Estimates for ideal, clean interfaces

When Sc(0001) bonded to Al₂O₃(100) (β-gallia type) is calculated with ML-estimated r²SCAN+rVV10 (remark: this method failed a lab check: a work of adhesion's change between two substrates), the ideal work of separation is 1.4 J/m².